The (10-11) facet of K2Na2LiIn5O10 (space group R-3m) was studied in an ML model of the study of adsorption in HSE06 (starting from r2SCAN's structures), where its fluorine adsorption energy calculated with the HSE06 hybrid functional equals 0.5 eV.